Calculated results with some random noise added

{"formula": "alpha-quartz silicon(IV) oxide", "sg": "P3₂21, no. 154", "case": "B–Sn complex (B_Si–Sn_Si)", "xc": "approximate HSE06", "remark": "the host may rearrange around B_Si–Sn_Si(-3); B_Si–Sn_Si(-3) may not be converged", "association energy ((B_Si–Sn_Si)′′′ formed from B_Si′ + Sn_Si′ + e⁻, isolated defects minus complex) [eV]": 0.57}
{"formula": "hexagonal lanthanum sesquioxide", "sg": "P3̄m1, no. 164", "case": "Hf–Si complex (Hf_La–Si_La)", "xc": "approximate HSE06", "remark": "the host may rearrange around Hf_La–Si_La(+5)", "association energy ((Hf_La–Si_La)••••• formed from Hf_La• + Si_La• + 3 h⁺, isolated defects minus complex) [eV]": 0.81}
{"formula": "4H-carborundum", "sg": "P6₃mc, no. 186", "case": "Al–F complex (Al_Si–F_C)", "xc": "approximate HSE06", "association energy (Fermi energy at the valence band edge, isolated defects minus complex) [eV]": 2.15}
{"formula": "rhombohedral LaAlO3", "sg": "R-3c", "case": "Hf on Al's site next to Si on Al's site", "xc": "approximate HSE06", "association energy ((Hf_Al–Si_Al)•• formed from Hf_Al• + Si_Al•, isolated defects minus complex) [eV]": -0.2}